Surrogate-model predictions

estimated r2SCAN+rVV10 gives the MoC(10$\bar{1}$0) (P$\bar{6}$m2)/Al$_4$CO$_4$(010) (Cmc2$_1$) interface (remark: this method failed a lab check: work of separation) a work of separation of 1.37 J/m². estimated r2SCAN+rVV10 predicts that the ScTe(10$\bar{1}$1) (P6$_3$/mmc)/Ru(10$\bar{1}$1) (P6$_3$/mmc) interface has a work of separation of 3.64 J/m². estimated r2SCAN+rVV10 predicts that the Au(100) (Fm$\bar{3}$m)/TaAs(103) (I4$_1$md) interface has a work of separation of 1.77 J/m². estimated r2SCAN+rVV10 gives the Sc$_3$InN(110) (Pm$\bar{3}$m)/Ag(100) (Fm$\bar{3}$m) interface a work of separation of 2.01 J/m². estimated r2SCAN+rVV10 gives the MoB$_2$(10$\bar{1}$4) (R$\bar{3}$m)/BaAgP(11$\bar{2}$0) (P6$_3$/mmc) interface (remark: this method failed a lab check: work of separation) a work of separation of 2.18 J/m². estimated r2SCAN+rVV10 predicts that the Cu(100) (Fm$\bar{3}$m)/YH$_2$(110) (Fm$\bar{3}$m) interface has a work of separation of 1.88 J/m². estimated r2SCAN+rVV10 predicts that the NiGe(001) (Pnma)/Mo$_3$Ga(100) (Pm$\bar{3}$n) interface has a work of separation of 3.63 J/m². estimated r2SCAN+rVV10 predicts that the LaS(100) (Fm$\bar{3}$m)/Mo$_2$N(001) (I4$_1$/amd) interface has a work of separation of 1.92 J/m². estimated r2SCAN+rVV10 gives the Si$_3$Ge(110) (P$\bar{4}$m2) [diamond structure (100)]/MgSc$_2$S$_4$(100) (Fd$\bar{3}$m) interface a work of separation of 1.47 J/m². estimated r2SCAN+rVV10 gives the CaZn$_2$P$_2$(0001) (P$\bar{3}$m1)/Ta$_3$N$_5$(001) (Cmcm) interface a work of separation of 1.41 J/m². estimated r2SCAN+rVV10 gives the Pb(100) (Fm$\bar{3}$m)/CaWO$_4$(001) (I4$_1$/a) interface (remark: this method failed a lab check: work of separation) a work of separation of 0.34 J/m². estimated r2SCAN+rVV10 predicts that Ag(001)/Ni$_2$Si(101) (Co2Si structure) (remark: this method has passed no lab check, and failed one on pairs that react) has a work of separation of 2.54 J/m². estimated r2SCAN+rVV10 gives La(001)/LiGaO$_2$(010) (β-NaFeO2 structure) (remark: this method failed a lab check: a work of adhesion's change between two substrates) a work of separation of 2.23 J/m². estimated r2SCAN+rVV10 gives the Ti$_5$Se$_4$(100) (I4/m)/NbTe$_4$(110) (P4/mcc) interface a work of separation of 1.08 J/m². estimated r2SCAN+rVV10 predicts that the Fe$_2$B(001) (I4/mcm)/Bi$_2$Ru$_2$O$_7$(100) (Fd$\bar{3}$m) interface has a work of separation of 2.37 J/m². estimated r2SCAN+rVV10 predicts that the Yb(100) (Fm$\bar{3}$m)/MgAg(110) (Pm$\bar{3}$m) interface has a work of separation of 1.73 J/m².